| compound | method | remark | ΦBn [eV] |
|---|---|---|---|
| rhombohedral trinickel diselenide (10-11)/trigonal calcium iodide (0001) interface | ML-r2SCAN+rVV10 with HSE06 band edges | this method failed a lab check | 1.87 |
| γ′-Cu3Al(100)/hexagonal cadmium sulfide (11-20) interface | ML-r2SCAN+rVV10 with HSE06 band edges | this method failed a lab check | 0.15 |
| fcc gold(111)/hexagonal scandium nitride (0001) interface | ML-r2SCAN+rVV10 with HSE06 band edges | this method failed a lab check | 0.90 |
| orthorhombic Ta3S2(010)/tetragonal tin dioxide (110) interface | ML-r2SCAN+rVV10 with HSE06 band edges | this method failed a lab check | -0.29 |
| fcc platinum(100)/rhombohedral KTbS2(10-14) interface, coincidence cell 2 | ML-r2SCAN+rVV10 with HSE06 band edges | this method failed a lab check; 4f levels left out | 1.16 |
| cubic titanium nitride (100)/monoclinic Ga4GeO8(001) interface | ML-r2SCAN+rVV10 with HSE06 band edges | this method failed a lab check | 0.22 |
| cubic LaPd3(111)/cubic barium stannate (110) interface | ML-r2SCAN+rVV10 with HSE06 band edges | this method failed a lab check | -0.48 |
| fcc platinum(111)/orthorhombic thorium disulfide (001) interface | ML-r2SCAN+rVV10 with HSE06 band edges | this method failed a lab check | 0.56 |
| 413 MAX phase AlTi4N3(0001)/cubic rubidium telluride (110) interface | ML-r2SCAN+rVV10 with HSE06 band edges | this method failed a lab check | 0.06 |
| tetragonal Ti5Te4(110)/CsAgCl3(001) [I4/mmm] interface | ML-r2SCAN+rVV10 with HSE06 band edges | this method failed a lab check | 0.07 |
| Cmcm ScGe(010) on Fd-3m Si(100), fit 3 | ML-r2SCAN+rVV10 with HSE06 band edges | this method failed a lab check | 0.59 |
| orthorhombic ditungsten carbide (101)/ferroelectric orthorhombic zirconia(100) interface | ML-r2SCAN+rVV10 with HSE06 band edges | this method failed a lab check | 1.45 |
| P4/mmm FeNi(100) on P-43m Cu3VSe4(100) | ML-r2SCAN+rVV10 with HSE06 band edges | this method failed a lab check | 0.64 |
| cubic calcium(111)/trigonal lanthanum oxysulfide (0001) interface | ML-r2SCAN+rVV10 with HSE06 band edges | this method failed a lab check | 0.41 |
| fcc aluminum(100)/SbS2(10-1) [C2/m] interface | ML-r2SCAN+rVV10 with HSE06 band edges | this method failed a lab check | 0.71 |
| orthorhombic cobalt monoboride (001)/half-Heusler niobium iron antimonide (110) interface | ML-r2SCAN+rVV10 with HSE06 band edges | this method failed a lab check | 0.52 |